Machine-learning estimates, not calculations

crystal	system	theory	remark	result
wurtzite BeO	potassium–nickel complex (K_i–Ni_i)	estimated HSE	shallow levels aren't counted	(-1/+1) CTL below the CBM 2.16 eV
cassiterite (SnO2)	aluminum–arsenic complex (Al_Sn–As_Sn)	surrogate HSE	shallow levels aren't counted	(+1/+2) CTL above the VBM 0.05 eV